A fitted model's guesses for materials that may not exist (not calculations):

| compound | space group | case | theory | remark | result |
|---|---|---|---|---|---|
| CdZn4Se5 | I-4m2 | C on Zn's site, in the growth that favours it most | ML-r2SCAN with HSE06 band edges | further charges may be stable | formation energy with Fermi level in mid gap 3.27 eV |
| β-(Sc0.625Ga0.375)2O3/β-Ga2O3 heterostructure, pseudomorphic on β-Ga2O3(001) | - | - | an ML model of a dielectric-dependent hybrid + SOC | this method failed a lab check | electron barrier from the first layer into the second -1.38 eV |
| IrTe2 contact to AlN(000-1) | - | - | ML-r2SCAN with HSE06 band edges | this method failed a lab check | electron barrier 3.64 eV |
| Nb6Mg2C | Fm-3m | (331) surface | ML-r2SCAN | - | work function 3.92 eV |